TaW5Mo2 (space group Pbam, no. 55); ML-r²SCAN; cohesive energy: 7.47 eV/atom